# A fitted model's guesses

Calculations on monoclinic MoO2(10-1) covered by cubic AlAs(110) with ML-r²SCAN+rVV10 (remark: this method failed a lab check) yield an interface separation energy of 1.21 J m-2.
With ML-r²SCAN+rVV10, we obtain for Pm-3m CsCl(110) on P63mc GaN(10-10) (remark: this method failed a lab check) an interface separation energy of 0.56 J m-2.
Calculations on cubic SrTiO3(100) covered by bcc Li(100), coincidence cell 2 with ML-r²SCAN+rVV10 (remark: this method failed a lab check) yield an interface separation energy of 2.22 J m-2.
Calculations on orthorhombic GeSe(100) covered by orthorhombic MgSiN2(100) with ML-r²SCAN+rVV10 (remark: this method failed a lab check) yield an interface separation energy of 1.01 J m-2.
Calculations on hexagonal Ru(0001) covered by orthorhombic Ba2ZnSb2(110) with ML-r²SCAN+rVV10 (remark: this method failed a lab check) yield an interface separation energy of 1.71 J m-2.
With ML-r²SCAN+rVV10, we obtain for Fm-3m KF(100) on Cc Ga2Se3(010) (remark: this method failed a lab check) an interface separation energy of 0.39 J m-2.
With ML-r²SCAN+rVV10, we obtain for I-42m Cu2CdSnS4(001) on P63mc GaN(0001)A (remark: this method failed a lab check) an interface separation energy of 1.87 J m-2.
Calculations on hexagonal LaSeF(10-12) covered by fcc Al(100) with ML-r²SCAN+rVV10 (remark: this method failed a lab check) yield an interface separation energy of 0.86 J m-2.
With ML-r²SCAN+rVV10, we obtain for orthorhombic CaZrO3(010) covered by tetragonal TiAlN2(001) [rock salt (100)] (remark: this method failed a lab check) an interface separation energy of 2.85 J m-2.
With ML-r²SCAN+rVV10, we obtain for orthorhombic Rb2S3(110) covered by cubic ThN(100), coincidence cell 2 (remark: this method failed a lab check) an interface separation energy of 1.45 J m-2.
Calculations on Fm-3m Al(100) on P63/mmc Pt2B(10-10) with ML-r²SCAN+rVV10 (remark: this method failed a lab check) yield an interface separation energy of 3.62 J m-2.
With ML-r²SCAN+rVV10, we obtain for Cmcm HfSi2(010) on Fd-3m Ge(111) (remark: this method failed a lab check) an interface separation energy of 2.33 J m-2.
With ML-r²SCAN+rVV10, we obtain for orthorhombic BaNb2O6(021) covered by C-type Pr2O3(100) (remark: this method failed a lab check) an interface separation energy of 1.59 J m-2.
With ML-r²SCAN+rVV10, we obtain for tetragonal CaMoO4(101) covered by tetragonal CuBSe2(101) (remark: this method failed a lab check) an interface separation energy of 0.65 J m-2.
With ML-r²SCAN+rVV10, we obtain for hexagonal LaCu2(0001) covered by tetragonal SnO(001) (remark: this method failed a lab check) an interface separation energy of 1.24 J m-2.
Calculations on lorándite TlAsS2(001) covered by rhombohedral CdCN2(11-20) with ML-r²SCAN+rVV10 (remark: this method failed a lab check) yield an interface separation energy of 0.47 J m-2.
With ML-r²SCAN+rVV10, we obtain for Sc2S3-type Lu2Se3(001) covered by C15 ZrW2(110) (remark: this method failed a lab check) an interface separation energy of 2.01 J m-2.
With ML-r²SCAN+rVV10, we obtain for hcp Tl(0001) covered by trigonal Cs2PtC2(10-10), coincidence cell 4 (remark: this method failed a lab check) an interface separation energy of 0.31 J m-2.
With ML-r²SCAN+rVV10, we obtain for hexagonal WC(10-10) covered by cubic LaPd3(100) (remark: this method failed a lab check) an interface separation energy of 3.95 J m-2.
With ML-r²SCAN+rVV10, we obtain for cubic Ge(100) covered by cubic CdTe(110), coincidence cell 4 (remark: this method failed a lab check) an interface separation energy of 0.90 J m-2.
Calculations on F-43m AlAs(110) on I-42d AgInSe2(101) with ML-r²SCAN+rVV10 (remark: this method failed a lab check) yield an interface separation energy of 0.68 J m-2.
Calculations on perovskite PrScO3(100) covered by cubic Fe4N(100) with ML-r²SCAN+rVV10 (remark: this method failed a lab check) yield an interface separation energy of 2.03 J m-2.
With ML-r²SCAN+rVV10, we obtain for Pm-3m SrMg(111) on Pnma TiSi(110) (remark: this method failed a lab check) an interface separation energy of 1.83 J m-2.
Calculations on PbFCl-type NdSF(001) covered by hexagonal WC(11-20) with ML-r²SCAN+rVV10 (remark: this method failed a lab check) yield an interface separation energy of 1.75 J m-2.
With ML-r²SCAN+rVV10, we obtain for fluorite-type PrH2(111) covered by monoclinic As2Se3(010) (remark: this method failed a lab check) an interface separation energy of 1.35 J m-2.
Calculations on cubic KMnF3(100) covered by monoclinic Pd5B2(100) with ML-r²SCAN+rVV10 (remark: this method failed a lab check) yield an interface separation energy of 1.02 J m-2.
Calculations on hexagonal GaS(0001) covered by hexagonal La(0001) with ML-r²SCAN+rVV10 (remark: this method failed a lab check) yield an interface separation energy of 1.65 J m-2.
Calculations on orthorhombic Te2SO7(010) covered by cubic ZrO2(111) with ML-r²SCAN+rVV10 (remark: this method failed a lab check) yield an interface separation energy of 0.29 J m-2.
With ML-r²SCAN+rVV10, we obtain for hexagonal WS2(0001) covered by trigonal Te(10-10) (remark: this method failed a lab check) an interface separation energy of 0.25 J m-2.
With ML-r²SCAN+rVV10, we obtain for P-4m2 AlGaAs2(100) [zincblende (110)] on P63/mmc MoS2(0001), fit 2 (remark: this method failed a lab check) an interface separation energy of 0.24 J m-2.
Calculations on M'-GdTaO4(001) covered by tetragonal SrS2(001) with ML-r²SCAN+rVV10 (remark: this method failed a lab check) yield an interface separation energy of 1.04 J m-2.
Calculations on hexagonal InGaO3(11-20) covered by cubic Sc2O3(110), coincidence cell 2 with ML-r²SCAN+rVV10 (remark: this method failed a lab check) yield an interface separation energy of 2.22 J m-2.